Compound, Space group, Case, Method, Remark, Result
Ba4Y2ON4, #64, "(010)-oriented surface, from the bulk band edges", ML-r²SCAN, -, valence band maximum below the vacuum level 2.0 eV
Si0.34Ta0.3Al0.26Y0.1O1.97 glass, -, -, ML-r²SCAN, a learned potential made the glass, formation energy -3.1 eV atom⁻¹
LaY3O6, #5, -, ML-HSE, -, predicted bandgap 5.3 eV
Be3ScN3, #187, "neutral nitrogen vacancy, N-rich", ML-r²SCAN, -, ΔEf 4.2 eV